Surrogate-model predictions

Crystal & Theory & Remark & Work of separation [J/m2] \\
\hline
cubic Ta$_3$Al$_2$C(100) on hexagonal Pt$_2$Ge(10-10) & ML-estimated r2SCAN+rVV10 & - & 4.68 \\
orthorhombic ZrSi(010) on tetragonal FePt(101) & ML-estimated r2SCAN+rVV10 & - & 3.71 \\
trigonal Ta$_2$C(01-11) on cubic YP(100) & ML-estimated r2SCAN+rVV10 & - & 1.97 \\
Pb(001) bonded to La$_2$SiO$_5$(−101) & ML-estimated r2SCAN+rVV10 & this method failed a lab check: a work of adhesion's change between two substrates & 0.43 \\
α-Al(100) on rhombohedral NaTmS$_2$(10-14) & ML-estimated r2SCAN+rVV10 & this method failed a lab check: work of separation & 0.94 \\
rhombohedral KPrO$_2$(10-14) on monoclinic Cu$_2$GeSe$_3$(010) & ML-estimated r2SCAN+rVV10 & - & 0.85 \\
cubic LiZn(111) on vacancy-ordered double perovskite Cs$_2$ZrCl$_6$(111) & ML-estimated r2SCAN+rVV10 & this method failed a lab check: work of separation & 0.42 \\
orthorhombic MoO$_3$(100) on orthorhombic Rb$_2$PtS$_2$(011) & ML-estimated r2SCAN+rVV10 & - & 0.64 \\
Pnma PbBr2(001) on Pnma TlAgTe(100) & ML-estimated r2SCAN+rVV10 & - & 0.47 \\
I4/m Ti4O5(100) on I41md TaP(001) & ML-estimated r2SCAN+rVV10 & - & 3.5 \\
orthorhombic Cr$_3$C$_2$(001) on cubic CoSi$_2$(111) & ML-estimated r2SCAN+rVV10 & - & 3.95 \\
cubic V$_3$Sn(100) on hexagonal NbSe$_2$(0001) & ML-estimated r2SCAN+rVV10 & - & 2.03 \\